{"compound": "interface of PbTiO3 with PbSn0.25Ti0.75O3, strained to Ba0.5Sr0.5TiO3 (001)", "method": "an ML model of a dielectric-dependent hybrid with spin–orbit coupling", "remark": "this method failed a lab check", "ΔE_v (first layer relative to the second layer) [eV]": 0.14}
{"compound": "interface of Sr0.5Pb0.5HfO3 with Ba0.5Pb0.5SnO3, strained to BiScO3 (001)", "method": "an ML model of a dielectric-dependent hybrid with spin–orbit coupling", "remark": "this method failed a lab check", "ΔE_v (first layer relative to the second layer) [eV]": 0.86}
{"compound": "PbTiO3/KNbO3 on La0.5Bi0.5Al0.5Sc0.5O3(001)", "method": "an ML model of a dielectric-dependent hybrid with spin–orbit coupling", "remark": "this method failed a lab check", "ΔE_v (first layer relative to the second layer) [eV]": 1.20}
{"compound": "interface of K0.5Na0.5TaO3 with LaGa0.25Sc0.75O3, strained to CaHf0.75Ti0.25O3 (001)", "method": "an ML model of a dielectric-dependent hybrid with spin–orbit coupling", "remark": "this method failed a lab check", "ΔE_v (first layer relative to the second layer) [eV]": -0.18}